Neural-network predictions for possibly hypothetical materials.

| compound | space group | system | method | remark | result |
|---|---|---|---|---|---|
| SrMg₄N₂O₉ | R3̄m, no. 166 | - | ML-DFT (r2SCAN) | - | ΔH_f -2.01 eV per atom |
| interface of ZnCdSe (43.75% Zn) with Al₀.₉₃₇₅Ga₀.₀₆₂₅As₀.₅₆₂₅Sb₀.₄₃₇₅, coherently strained to (001)-oriented GaSb | - | - | ML-HSE06+SOC | this method failed a lab check | valence-band edge of the first layer above that of the second layer -0.86 eV |
| non-crystalline 62.5SnO₂·13.6In₂O₃·15.9ZnO·8HfO₂ | - | - | ML-r2SCAN+rVV10 | a learned potential made the glass | E 122 GPa |
| ordered Mg₀.₂₅Cd₀.₇₅Se | I4̄2m, no. 121 | - | ML-DFT (r2SCAN) | - | estimated band-gap energy 1.59 eV |
| In0.125Al0.875As0.0625Sb0.9375/GaSb on InP0.5Sb0.5(001) | - | - | ML-HSE06+SOC | this method failed a lab check | valence-band edge of the first layer above that of the second layer -0.48 eV |
| CuPd(110)–rutile-type SiO₂(110) interface | - | - | ML-r2SCAN+rVV10 | this method failed a lab check | W_sep 1.01 J/m² |
| orthorhombic ZrGeTe₄(010)/tetragonal SnO₂(100) junction, fit 2 | - | - | ML-r2SCAN+rVV10 with HSE06 band edges | - | valence-band edge of the film above that of the substrate 3.36 eV |
| non-crystalline Si₀.₉₆Al₀.₀₄O₁.₀₇₄N₀.₆₀₄ | - | - | ML-DFT (r2SCAN) | a learned potential made the glass | ΔE_f -2.14 eV per atom |
| Ba₄SrGe₂N₆ | Fddd, no. 70 | V_Sr defect | ML-r2SCAN with HSE06 band edges | further charges may be stable | (0/-) acceptor level above the valence band 0.57 eV |
| Cu(001)–BaWO₄(001) interface | - | - | ML-r2SCAN+rVV10 | this method failed a lab check | W_sep 0.63 J/m² |
| non-crystalline 43.9Nb₂O₅·31.7TiO₂·24.5SiO₂ | - | - | ML-r2SCAN+rVV10 | a learned potential made the glass | density ρ 3.86 g/cm³ |
| non-crystalline 25.3Al₂O₃·39.7ZrO₂·23.3CaO·11.6Sc₂O₃ | - | - | ML-r2SCAN+rVV10 | a learned potential made the glass | E 123 GPa |